Estimated by a model fitted to DFT

According to estimated HSE06, a nearest-neighbor pair of N replacing an O atom and Mn at an In site in bixbyite In2O3 [Ia-3] (remark: shallow levels aren't counted) has a transition level below conduction band (+1/0) of 0.84 eV.
At the estimated HSE06 level, substitutional Ag on the Zr site and the Fe interstitial side by side in m-ZrO2 (remark: shallow levels aren't counted) shows a distance of the -2/-3 level below the conduction band of 0.74 eV.
According to estimated HSE06, substitutional Pd on the Si site immediately neighbouring P occupying one Ge site in zinc-blende SiGe (an ordered alloy) (remark: shallow levels aren't counted) has a +1/0 thermodynamic level below the CBM of 0.89 eV.